# ML estimates for known or invented materials (not simulated directly)

When La3Zn4Ga4 (Immm) is calculated with ML-r²SCAN, the Drude plasma energy (maximum over directions) is 3.80 eV.
We ran ML-r2SCAN with HSE06 band edges on the TiB/ZnTe(001) metal-semiconductor junction (remark: this method failed a lab check) and found that its Schottky barrier to the valence band is 0.67 eV.
When MoZrRhAs (P-6m2) is calculated with ML-r²SCAN, the R(450 nm) is 53.7 %.
When VW3Fe8 (P3m1) is calculated with ML-r²SCAN, the volume magnetization μ_0M is 1.512 T.
We ran ML-r²SCAN on V2Co3Al (Cmmm) and found that its volume dependence of the magnetic moment, ∂ln m/∂ln V is 1.15.
We ran ML-r²SCAN on Sc3Y6Ir6PdPt2Cu3Sb6 (Imm2) and found that its estimated min. direct gap is 0.42 eV.
We ran ML-r²SCAN on a neutral vacant nickel site (Va_Ni) in CrNi3 (Pm-3m) (Ni-rich) and found that its formation energy of the unrelaxed defect is 1.78 eV.
When Ca3GaZn2 (P4/mmm) is calculated with ML-r²SCAN, the wavelength of the reflectance dip is 574 nm.
We ran ML-r²SCAN on Mg3In4Cu4S11 (P-1) and found that its estimated lowest direct energy gap with spin–orbit effects is 0.82 eV.
We ran ML-r²SCAN on Ba4Ni8Ru3Rh (Pmma) and found that its ρ_0λ product is 27.7 ×10⁻¹⁶ Ω m².
When Hf on Mg's site in Mg2Hf7O16 (R-3) (in the growth that favours it most) is calculated with ML-r2SCAN with HSE06 band edges (remark: further charges may be stable), the formation energy at the VBM for charge state +2 is -7.82 eV.
We ran ML-r²SCAN on NbAgZn2 (P4/mmm) and found that its wavelength of the reflectance dip is 522 nm.
We ran ML-r²SCAN on Ca3NiGa5 (P-62m) and found that its Young's modulus of elasticity is 99 GPa.
We ran ML-r2SCAN+rVV10 on Ba4MnSnGe2S10 (P3) and found that its magnetic ordering temperature in the mean-field approximation is 17.5 K.
We ran ML-r2SCAN+U on SnAs2O6 (C2/m) and found that its zero-point vibrational energy (ZPVE) is 75 meV/atom.
We ran ML-r²SCAN on Ba3SrO4 (Cmmm) and found that its upper limit of the phonon spectrum is 434 cm⁻¹.
We ran ML-r²SCAN on Li5NbO5 (C2/c) and found that its electron polaron effective mass is 2.46 m_e.
When barium zinc fluoride (I41/a) is calculated with ML-r²SCAN, the frequency ω of the strongest infrared-active mode is 381 cm⁻¹.
We ran ML-r²SCAN on Y2Rh5As4 (P3m1) and found that its elastic constant C12 is 119 GPa.
We ran ML-r2SCAN+U on Zn2NiV3O8 (C2) and found that its spacing between the uppermost valence band and the next one of like spin is 0.031 eV.
When Pr2NiCo3Al4 (P-4m2) is calculated with ML-r²SCAN, the crystal binding energy relative to isolated atoms is 4.48 eV/atom.
When FeLa2Te4 (I-42m) is calculated with ML-r2SCAN+rVV10, the atomic volume is 31.9 A^3/atom.
When CoAsS4 (P2/m) is calculated with ML-r2SCAN+rVV10, the degree of spin polarization of the current is 13 %.
We ran ML-r2SCAN+rVV10 on YLa2CeO4 (P2/m) and found that its imaginary part of the interband dielectric function at 1.25 eV is 13.7.